Learned estimates of DFT results

BiZn₇O₃F₁₃ (space group P2₁/m); ML-DFT (r2SCAN); electronic permittivity by r2SCAN: 3.24
NiTiSiO₅ (space group C2/c); ML-HSE06, on the structure from r2SCAN+U; electronic permittivity: 4.16
Ag2Se3S (space group P1); ML-hybrid DFT (HSE06); electronic permittivity: 8.5
Sr₁₀Al₃V₈In₉O₄₈ (space group P1̄); ML-hybrid DFT (HSE06); electronic permittivity: 3.47
Ag₂GeTeS₂ (space group Imm2); ML-r2SCAN+rVV10 and HSE06; electronic permittivity: 8.1
niobium dioxide fluoride (space group R3); ML-DFT (r2SCAN); electronic permittivity: 3.91
CsSrSb (space group P-62m); ML-DFT (r2SCAN); electronic permittivity: 6.33
CaAl₂Se₄ (space group Fd3̄m); ML-DFT (r2SCAN); electronic permittivity by r2SCAN: 5.92
SnSm₂RuO₆ (space group P2₁/c); ML-r2SCAN and HSE06; electronic permittivity: 4.99
HgAlSbTe (space group Pca2₁); ML-DFT (r2SCAN); electronic permittivity by r2SCAN: 11.3
Nb2FeOsSb2 (space group I-42d); ML-DFT (r2SCAN); electronic permittivity by r2SCAN: 21.8
Sr₂As₇Br (space group P2₁3); ML-DFT (r2SCAN); electronic permittivity by r2SCAN: 7.57
vanadium tetrasulphide (space group C2/c); ML-r2SCAN+rVV10 and HSE06; electronic permittivity: 6.18
NaGd₂OsO₆ (space group P2₁/c); ML-r2SCAN and HSE06; electronic permittivity: 4.48
Cu₂CdGeO₂S₂ (space group Fmm2); ML-DFT (r2SCAN); electronic permittivity: 7.09
Rb₂SrBe₂F₈ (space group R3̄m); ML-hybrid DFT (HSE06); electronic permittivity: 2.01
LiLaS₂ (space group R3̄m); ML-hybrid DFT (HSE06); electronic permittivity: 5.17
FeInTiO₅ (space group Cmc2₁); ML-r2SCAN+U and HSE06; electronic permittivity: 4.69
Ba2GaNbO6 (space group P-3m1); ML-hybrid DFT (HSE06); electronic permittivity: 4.28
RaRu₂S₆ (space group Pbam); ML-r2SCAN and HSE06; electronic permittivity: 9.8
potassium pyrosulphate (space group P2₁/c); ML-DFT (r2SCAN); electronic permittivity: 2.21
Ca₂LaTaO₆ (space group P1̄); ML-hybrid DFT (HSE06); electronic permittivity: 3.84
Rb₅PuNiF₁₃ (space group C2); ML-r2SCAN+U and HSE06; electronic permittivity: 2.20
Li₂Sr₂Al(PO₄)₃ (space group P1̄); ML-DFT (r2SCAN); electronic permittivity by r2SCAN: 2.64
MgGa₂Te₄ (space group Pc); ML-HSE06+D3; electronic permittivity: 7.37
Sr₂HfO₄ (space group Pbca); ML-hybrid DFT (HSE06); electronic permittivity: 3.60
Nb₁₂Si₃GeO₂₂ (space group P1); ML-DFT (r2SCAN); electronic permittivity by r2SCAN: 8.6
Nb12MoO33 (space group P1); ML-hybrid DFT (HSE06); electronic permittivity: 4.68
Sr₄Mn₁₆Sn₃O₂₈ (space group P3m1); ML-hybrid DFT (HSE06); electronic permittivity: 4.42
BaTm2O4 (space group P-6); ML-DFT (r2SCAN); electronic permittivity: 4.03
RbAuUSe3 (space group Cmcm); ML-r2SCAN and r2SCAN+rVV10; electronic permittivity: 7.01
C4H8Cl2CoO2 (space group C2/c); ML-r2SCAN+rVV10 and HSE06; electronic permittivity: 2.63